The numbers that follow are not calculations or measurements: all are machine-learned estimates of what the specified method would give. Some random noise has been added.

The surrogate r2SCAN prediction for the solute segregation energy (energy with the dopant at its preferred interface site less that with it in the semiconductor) of a-Zr0.6Tm0.4O1.54N0.17 on Si(001) with the P-on-Si substitution at the interface (remark: an idealized interface; a learned potential made the glass) is -1.01 eV.
Our surrogate r2SCAN estimate of the solute segregation energy (energy with the dopant at its preferred interface site less that with it in the semiconductor) for an interstitial Sc atom at the buried interface of HfRh-covered Si(111) (remark: an idealized interface) is -2.7 eV.
When an interstitial Zn atom sitting between the a-Sc0.9Al0.1O1.5 film and the Si(001) surface (remark: an idealized interface; a learned potential made the glass) is treated with surrogate r2SCAN, the dopant segregation energy (best interface site relative to the semiconductor interior, negative if the interface is preferred) is -2.5 eV.
For the F_i defect at the boundary between SiGe(110) and a film of V3Ge (remark: an idealized interface), the surrogate r2SCAN interfacial segregation energy is -0.9 eV.
The value we adopt for the surrogate r2SCAN bulk-to-interface transfer energy (dopant energy at the best interface site minus that in the semiconductor) of the Li_i defect at the interface between ZrSi2 and Si(110) (remark: an idealized interface) is -0.63 eV.
Question: For interstitial Au at the buried interface of ScNiSi-covered Si(001) (remark: an idealized interface), what is the interfacial segregation energy in surrogate r2SCAN? Answer: about -2.8 eV.
System: an extra Al atom between lattice sites at the interface of Be5Au on Si(110) (remark: an idealized interface); functional: surrogate r2SCAN; interfacial segregation energy: about -2.46 eV.
The short answer is that the surrogate r2SCAN segregation energy (energy change on moving the dopant from inside the semiconductor to its most stable interface site) for the Fe interstitial sitting between the Sb film and the Ge(001) surface (remark: an idealized interface) is -1.6 eV.
With the surrogate r2SCAN functional, the dopant segregation energy (best interface site relative to the semiconductor interior, negative if the interface is preferred) for a single Se atom replacing Ge located at the Ge(001)/Pt5Ga3 boundary (remark: an idealized interface) works out to about -2.2 eV.
